Crystal; Symmetry; Case; Theory; Remark; Result
triclinic Na2Ca2NdYF12; P-1; -; an ML model of an optimally tuned hybrid; 4f levels left out; estimated E_g 11.26 eV
cubic Nb; Im-3m; palladium dissolved at low concentration; ML-r2SCAN; -; heat of solution with respect to the pure elemental solute -0.89 eV
rhombohedral In2S3; R-3c; In vacancy migration, ion charge: 3, path: the easiest; ML-r2SCAN on a learned potential's paths; -; migration barrier 1.15 eV
orthorhombic Sr8Ti3InBi4N4; Cmmm; -; ML-r2SCAN+rVV10; -; unscreened plasma frequency 1.69 eV
rhombohedral BIr6O12; R-3; -; ML-HSE06; -; estimated E_g 0.00 eV
titanium zirconium calcium oxynitride glass (Zr/(Ti+Zr+Ca) = 0.21, Ca/(Ti+Zr+Ca) = 0.12, N/(N+O) = 0.59); -; -; ML-r2SCAN+rVV10; a learned potential made the glass; E 146 GPa
tetragonal ordered ZnSe0.2Te0.8; I-4m2; -; ML-r2SCAN; -; conduction-band effective mass 0.125 m₀
Ga5Sn; C2/m; (510) surface; ML-r2SCAN; -; WF 4.19 eV
solid solution of hafnium in ruthenium at a temperature of 800 K; -; -; ML-r2SCAN; -; ΔG_seg at grain boundaries -0.45 eV
triclinic Zr6AlPt11N16; P-1; (112)-oriented surface; ML-r2SCAN; -; WF 4.84 eV
TiSi2; Fddd; (111) surface; an ML model of the study of adsorption in HSE06 (starting from r2SCAN's structures); -; adsorption energy E_ads of O at the HSE06 level -0.83 eV
amorphous Sb70Ge10Se18Te2; -; -; ML-r2SCAN+rVV10; a learned potential made the glass; formation energy E_f 0.06 eV/atom